Machine-learning estimates for possibly hypothetical materials.

C10H8CdN2O2Se2 (P21/c)
functional: ML-r2SCAN+rVV10
energy separation between the two highest valence bands: 0.002 eV

monoclinic ZrMo2O8 (C2/c)
functional: ML-r²SCAN
energy separation between the two highest valence bands: 0.006 eV

orthorhombic La3Sc2Ge6N13 (Cmcm)
functional: ML-r²SCAN
energy separation between the two highest valence bands: 0.005 eV

cubic Na3SI (Pm-3m)
functional: ML-r²SCAN
energy separation between the two highest valence bands: 0.000 eV

TlScW2O8 (C2/c)
functional: ML-r²SCAN
energy separation between the two highest valence bands: 0.060 eV

orthorhombic Sc3SbSe6 (Fdd2)
functional: ML-r2SCAN+rVV10
energy separation between the two highest valence bands: 0.149 eV

Ag2In2Te3Se (C2)
functional: ML-r2SCAN+rVV10
energy separation between the two highest valence bands: 0.045 eV

trigonal AlGe2Te (P-3m1)
functional: ML-r2SCAN+rVV10
energy separation between the two highest valence bands: 0.276 eV

AgBi5Se8 (F-43m)
functional: ML-r2SCAN+rVV10
energy separation between the two highest valence bands: 0.001 eV

triclinic Lu4(Te4O10)(SeO4)4 (P-1)
functional: ML-r²SCAN
energy separation between the two highest valence bands: 0.039 eV

orthorhombic CsAl3N2H12 (Cmcm)
functional: ML-r²SCAN
energy separation between the two highest valence bands: 0.044 eV

LaH4Se4ClO3 (P21)
functional: ML-r2SCAN+rVV10
energy separation between the two highest valence bands: 0.015 eV

CaZn3Sn4O12 (Im-3)
functional: ML-r²SCAN
energy separation between the two highest valence bands: 0.000 eV

cubic Li3VSe4 (P-43m)
functional: ML-r2SCAN+rVV10
energy separation between the two highest valence bands: 0.000 eV

monoclinic YGdHgO4 (C2/m)
functional: ML-r²SCAN
energy separation between the two highest valence bands: 0.022 eV

Sc2W3O12 (Pbcn)
functional: ML-r²SCAN
energy separation between the two highest valence bands: 0.001 eV

triclinic LaLiSn2Te4 (P-1)
functional: ML-r2SCAN+rVV10
energy separation between the two highest valence bands: 0.452 eV

Zn3InGaO6 (Cm)
functional: ML-r²SCAN
energy separation between the two highest valence bands: 0.009 eV

rhombohedral NiGeO3 (R-3)
functional: ML-r2SCAN+U+rVV10
energy separation between the two highest valence bands: 0.004 eV

monoclinic ordered Mg0.5Cd0.5H2 (C2/m)
functional: ML-r2SCAN+rVV10
energy separation between the two highest valence bands: 0.783 eV

hexagonal C12H11ClTc4O (P6_222)
functional: ML-r2SCAN+rVV10
energy separation between the two highest valence bands: 0.001 eV

monoclinic BaBiO(PO4) (C2/m)
functional: ML-r²SCAN
energy separation between the two highest valence bands: 0.103 eV

tetragonal YScIn2H12 (P-4m2)
functional: ML-r²SCAN
energy separation between the two highest valence bands: 0.369 eV

hexagonal KNb3O5F6 (P6_322)
functional: ML-r²SCAN
energy separation between the two highest valence bands: 0.002 eV

Ge7Si9 (Pm)
functional: ML-r²SCAN
energy separation between the two highest valence bands: 0.002 eV

B2GaAs3 (I-4m2)
functional: ML-r2SCAN+rVV10
energy separation between the two highest valence bands: 0.000 eV

orthorhombic TlTiF5 (Immm)
functional: ML-r2SCAN+rVV10
energy separation between the two highest valence bands: 1.171 eV

Cs2CdBr3Cl (Immm)
functional: ML-r2SCAN+rVV10
energy separation between the two highest valence bands: 0.020 eV

C6H8FNO2 (P-1)
functional: ML-r2SCAN+rVV10
energy separation between the two highest valence bands: 0.050 eV

Ag2NiHfSe4 (I-42m)
functional: ML-r²SCAN
energy separation between the two highest valence bands: 0.073 eV

triclinic Sr2YScTe5 (P1)
functional: ML-r2SCAN+rVV10
energy separation between the two highest valence bands: 0.055 eV

monoclinic C5H8AgBrN2 (C2/m)
functional: ML-r2SCAN+rVV10
energy separation between the two highest valence bands: 0.195 eV